Compound; Symmetry; Method; Predicted band gap with SOC [eV]
AsLaSi3; No. 129; ML-HSE06; 0.00
AuGaTi; No. 194; ML-r²SCAN; 0.00
Ag5In4O15Zn8; No. 71; ML-r²SCAN; 0.01
AgBr5Ca2NY; No. 156; ML-HSE06; 3.55
MgPo; F-43m; ML-HSE06+D3; 1.10
AsHSr2; No. 164; ML-HSE06; 2.00
Np2S2Se; No. 164; ML-r²SCAN; 0.32
IrFeGa4; I4/mcm; ML-r²SCAN; 0.00
RhNbO4; I41md; ML-GW (G₀W₀@r2SCAN); 1.87
CeHf3Zr4O16; P21/c; ML-r²SCAN; 2.19
Pt4Sb3Sc; P-6m2; ML-r²SCAN; 0.00
Ba14CuIrPt8; No. 8; ML-r²SCAN; 0.00